# Predictions of a model fitted to DFT for possibly hypothetical materials

ML-r2SCAN+rVV10 gives Sn₁₅Ga₁₃.₉Mg₄.₄P₃.₃O₆₃.₄ glass (remark: a learned potential made the glass) a volumetric mass density of 5.42 g/cc. ML-hybrid DFT (HSE06) predicts that MgHg₂Se₂Te (No. 36) has an electronic dielectric constant of 7.41. ML-r2SCAN+rVV10 predicts that NbSbBi (No. 141) has an estimated band-gap energy of 0.00 eV. ML-r2SCAN+rVV10 gives ordered Mg₀.₄Cd₀.₂Zn₀.₄S (No. 44) (remark: without LO-TO splitting) a highest optical phonon frequency at Γ of 382 cm⁻¹.